Within ML-r2SCAN, tantalum hafnium oxynitride glass (Hf/(Ta+Hf) = 0.49, N/(N+O) = 0.35) (remark: a learned potential made the glass) is found to have a static dielectric constant of 24.0.
Within ML-r2SCAN, Ca5MgO6(0001) surface in P-3m1 (from the bulk band edges) is found to have an ionisation energy of 4.45 eV.
Within ML-PBEsol, the (001) surface of Li4HfPd in C2/c is found to have an E_vac − EF of 2.89 eV.
Within ML-r2SCAN, Hf2Th3N4(01-13) surface in P-3m1 is found to have a surface energy per unit area of 1.39 J/m2.
a stack of two LuBiTe3 monolayers was studied in ML-r²SCAN+rVV10 (remark: this method failed a lab check), where its separation work equals 0.283 J/m2.
Neutral V_Fe in Hf10Fe7NiPd2 in P4/mmm (under iron-rich conditions) was studied in ML-r2SCAN, where its E_f equals 1.19 eV.
Within ML-r2SCAN, MnNi6Zn5 in Cmmm is found to have a plasma energy of 4.40 eV.
Cs2Li4Se2Te in I4/mmm was studied in ML-HSE06, where its formation energy from the elements equals -1.29 eV per atom.
Within ML-HSE06 + SOC, the InxGa1−xAs (x = 0.375)/In0.625Ga0.375As0.8125P0.1875 interface on a (110) GaAs substrate (remark: this method failed a lab check) is found to have a conduction band offset ΔEc (positive if lower in the first layer) of -0.04 eV.
cubic GaAs(100) deposited on tetragonal Ca4As2O(001), fit 2 was studied in ML-r²SCAN+rVV10 (remark: this method failed a lab check), where its interface separation energy equals 0.98 J/m2.
LaGe/BP(110) was studied in ML-r2SCAN, where its interfacial energy equals 0.52 J/m2.
Within ML-r2SCAN, AlCr on amorphous HfSiO4 with 4.5 O/nm² between them (remark: a learned potential made the glass; this method failed a lab check) is found to have an effective work function of the metal on the dielectric of 4.08 eV.
Within ML-HSE06 + SOC, Si0.65625Ge0.34375/Si0.8125Ge0.1875 on Si0.0625Ge0.9375(001) (remark: this method failed a lab check) is found to have a conduction band offset ΔEc (positive if lower in the first layer) of -0.14 eV.
Within ML-r²SCAN+rVV10, Na3Ca3AlP4(10-10) surface in P63mc (from the bulk band edges) is found to have an ionisation energy of 2.58 eV.
cubic LiCl(100) deposited on hexagonal NbB2(0001), fit 3 was studied in ML-r²SCAN+rVV10 (remark: this method failed a lab check), where its interface separation energy equals 0.76 J/m2.
CoBeB in P-62m was studied in ML-r2SCAN, where its shear modulus G equals 131 GPa.